Approximate values from a learned model for known or invented materials

Calculations on FeSi(100) with a Zr<sub>3</sub>Si(100) overlayer with ML-r2SCAN+rVV10 (remark: this method failed a lab check) yield a W<sub>sep</sub> of 4.30 J m-2.
With ML-r2SCAN+rVV10, we obtain for HoAs(100) with a ScS(100) overlayer (remark: this method failed a lab check) a W<sub>sep</sub> of 0.88 J m-2.
Calculations on CuGaS<sub>2</sub>(110) with an Y<sub>4</sub>C<sub>5</sub>(010) overlayer with ML-r2SCAN+rVV10 (remark: this method failed a lab check) yield a W<sub>sep</sub> of 2.04 J m-2.
Calculations on I41/amd Sn(110) on P63/mmc SrAgP(0001) with ML-r2SCAN+rVV10 (remark: this method failed a lab check) yield a W<sub>sep</sub> of 1.15 J m-2.
Calculations on BAs(110) with an Ag<sub>3</sub>Sn(100) overlayer with ML-r2SCAN+rVV10 (remark: this method failed a lab check) yield a W<sub>sep</sub> of 1.17 J m-2.
With ML-r2SCAN+rVV10, we obtain for Cu<sub>2</sub>HgSiTe<sub>4</sub>(103) with a NiAs(10-10) overlayer (remark: this method failed a lab check) a W<sub>sep</sub> of 0.75 J m-2.
With ML-r2SCAN+rVV10, we obtain for CuCrO<sub>2</sub>(1-102) with a Sn(110) overlayer (remark: this method failed a lab check) a W<sub>sep</sub> of 0.87 J m-2.
Calculations on bcc W(110) with an InN(10-10) overlayer with ML-r2SCAN+rVV10 (remark: this method failed a lab check) yield a W<sub>sep</sub> of 3.41 J m-2.
With ML-r2SCAN+rVV10, we obtain for Bi<sub>2</sub>Te<sub>3</sub>(0001) with a RuSb<sub>2</sub>(010) overlayer (remark: this method failed a lab check) a W<sub>sep</sub> of 0.36 J m-2.
With ML-r2SCAN+rVV10, we obtain for YH<sub>2</sub>(111) with a PtS(101) overlayer (remark: this method failed a lab check) a W<sub>sep</sub> of 2.24 J m-2.
Calculations on DyCl<sub>3</sub>(010) with a BeO<sub>2</sub>H<sub>2</sub>(011) overlayer with ML-r2SCAN+rVV10 (remark: this method failed a lab check) yield a W<sub>sep</sub> of 0.21 J m-2.
Calculations on Sr<sub>3</sub>Sn<sub>2</sub>O<sub>7</sub>(100) with a SrN<sub>2</sub>O<sub>6</sub>(100) overlayer with ML-r2SCAN+rVV10 (remark: this method failed a lab check) yield a W<sub>sep</sub> of 0.37 J m-2.
Calculations on RuTe<sub>2</sub>(110) with an Ar(110) overlayer with ML-r2SCAN+rVV10 (remark: this method failed a lab check) yield a W<sub>sep</sub> of 0.12 J m-2.
With ML-r2SCAN+rVV10, we obtain for HfO<sub>2</sub>(011) (Pbca) with a ZrIr<sub>3</sub>(110) overlayer (remark: this method failed a lab check) a W<sub>sep</sub> of 2.35 J m-2.
Calculations on AlInAs<sub>2</sub>(100) [zincblende (110)] with a Cr(100) overlayer with ML-r2SCAN+rVV10 (remark: this method failed a lab check) yield a W<sub>sep</sub> of 1.90 J m-2.
With ML-r2SCAN+rVV10, we obtain for LaN(100) with a δ-NbN(100) overlayer (remark: this method failed a lab check) a W<sub>sep</sub> of 1.37 J m-2.